Sample: Zn3SbN. Known ML-estimated electron affinity E_A: 3.90 eV.